{"formula": "Pd(111) on rock salt-type MgO(110)", "xc": "ML-r²SCAN+rVV10", "remark": "this method failed a lab check", "work of separation [J/m²]": 1.96}